# ML estimates

We ran ML-r2SCAN+rVV10 on C14H11Bi3S (C2) and found that its electron effective mass is 1.6 m_0.